Learned estimates of DFT results for possibly hypothetical materials (not simulated directly).

| compound | space group | case | functional | remark | result |
|---|---|---|---|---|---|
| Ta3V on an a-HfSiO4 substrate, with 7 O/nm² at the interface | - | - | ML-r2SCAN meta-GGA | a learned potential made the glass; this method failed a lab check | effective work function 4.4 eV |
| BaMg5TcGeN7(11-1) surface | Cc | - | ML-r2SCAN meta-GGA | - | ionization potential 2.7 eV |
| Sr4MnF10 | R-3m | - | ML-r2SCAN+U | - | mean electron mass 0.6 electron masses |
| Rb2AgBi(110) surface | Cmcm | from the bulk band edges | ML-HSE06 hybrid DFT | - | ionization potential 2.7 eV |
| Ba2In2O5 | Ima2 | In and Ba on each other's sites, charge: 0 | ML-r2SCAN meta-GGA | - | energy to exchange two nearby atoms 2.2 eV |
| CaNi12B6 | R-3m | - | ML-r2SCAN meta-GGA | without LO-TO splitting | top optical phonon 638 cm⁻¹ |
| IrF3 (10-14) (R-3c) on top of MoTe2 (0001) (P63/mmc) | - | - | ML-r2SCAN+rVV10 | this method failed a lab check | work of separation 1.0 J/m² |
| AgAl4 | P-4c2 | - | ML-r2SCAN meta-GGA | - | energy of formation 0.0 eV per atom |
| Ca4LaO(BO3)3(010) surface | Cm | - | ML-r2SCAN meta-GGA | - | surface energy 1.1 J/m² |
| ordered In16SbTe7.5S15.5 | Pmm2 | - | ML-HSEsol | - | energy of formation -0.5 eV per atom |
| Al61H39 glass (ρ = 2.001 g/cm³) | - | - | ML-r2SCAN meta-GGA | a learned potential made the glass | static dielectric constant 12 |
| LiPrSb(101) surface | Pnma | - | ML-r2SCAN meta-GGA | - | work function 2.9 eV |
| CuZrF6·4H2O(10-1) surface | P21/c | from the bulk band edges | ML-HSE06 hybrid DFT | - | ionization potential 8.4 eV |
| Zr5Bi3 | P63/mcm | - | ML-HSE06 hybrid DFT | - | predicted band gap 0.0 eV |
| Si0.95Mg0.05O0.37N1.05 glass | - | - | ML-r2SCAN with HSE06's shift | a learned potential made the glass; this method failed a lab check | predicted Tauc gap 4.8 eV |
| AlFe2CuGePt | P4mm | - | ML-r2SCAN, quasi-harmonic to first order | - | mean linear thermal expansion at 300 K by r2SCAN 14 10⁻⁶/K |
| InSbO3 | C2/m | paired In-on-Sb and Sb-on-In antisites, charge: 0 | ML-r2SCAN meta-GGA | - | energy to exchange two nearby atoms 1.7 eV |
| Zr | P63/mmc | dilute-limit Mg incorporation | ML-r2SCAN meta-GGA | - | heat of solution from its element 0.2 eV |
| CdCoCl4 | I4/mcm | - | ML-HSE06 hybrid DFT | - | predicted band gap 4.3 eV |
| Ga2Al4O9 | P-3c1 | Cu in an interstitial position | an ML model of the study of a defect (r2SCAN, against HSE06's band edges, with one trapped carrier's self-interaction removed) | further charges may be stable | defect's formation energy in mid-gap, under the growth that favours it 4.6 eV |
| BaMgTe2 | I-42d | - | ML-r2SCAN+rVV10 | - | bulk modulus 30 GPa |
| Ba(AsF4)2 | C2/m | - | ML-r2SCAN meta-GGA | - | mean electron mass 1.7 electron masses |
| Ba2La2Nb4RuO16 | Pm | - | ML-r2SCAN meta-GGA | without LO-TO splitting | top optical phonon 828 cm⁻¹ |
| Cs2Mg2Mo5O18 | P213 | - | ML-r2SCAN meta-GGA | - | mean electron mass 21 electron masses |
| amorphous Ta73Se27 oxide | - | - | ML-r2SCAN+rVV10 | a learned potential made the glass | density 6.6 g/cm³ |
| Pb | I41/amd | dilute-limit Nb incorporation | ML-r2SCAN meta-GGA | - | heat of solution from its element 1.8 eV |
| BaF2 (111) (fluorite type)/Sb (0001) interface | - | - | ML-r2SCAN+rVV10 | this method failed a lab check | work of separation 0.2 J/m² |
| Ca2LaYV6Te7 | Pm | - | ML-r2SCAN+rVV10 | - | energy of formation -1.0 eV per atom |
| C4H10N4O2 | C2/c | O vacancy | ML-HSE06 hybrid DFT | further charges may be stable | transition level above valence band (+1/0) 1.1 eV |
| Ba2NiRuO6 | Fm-3m | - | ML-r2SCAN+U | - | predicted band gap 0.0 eV |
| WSi2 (101) (molybdenum disilicide type)/Rh (001) interface | - | - | ML-r2SCAN+rVV10 | this method failed a lab check | work of separation 5.1 J/m² |
| ZnIn4PdPt | I-4m2 | - | ML-r2SCAN meta-GGA | - | shear modulus 27 GPa |